# Estimates from a network trained on simulations (not calculations)

BaGe/Si (100) Schottky junction, with Sn segregation by ML-r²SCAN with HSE06 band edges (remark: this method failed a lab check) -> electron barrier 0.39 eV
Y2LaAg3 intermetallic in No. 164 by ML-r2SCAN meta-GGA -> bulk modulus 65 GPa
GaGeF7 in No. 14 by ML-r2SCAN meta-GGA -> formation energy -2.70 eV/atom
Lu2ZnTe2Se2 in No. 189 by ML-r2SCAN meta-GGA -> bulk modulus 42.4 GPa
zirconium molybdenum oxide (ZrMoO4) in No. 15 by ML-HSE06 hybrid DFT -> predicted band gap 1.46 eV
LaVB4 in P6/mmm, (10-11) surface by ML-r2SCAN meta-GGA -> work function 2.98 eV
interface between In0.6Ga0.4O1.5 and 1L MoS2 by ML-r²SCAN with hybrid band edges (remark: a learned potential made the glass; this method failed a lab check) -> electron barrier -0.62 eV
Cs6Ta5PuOCl4F30 in No. 1 by ML-HSE06 hybrid DFT -> predicted band gap 2.95 eV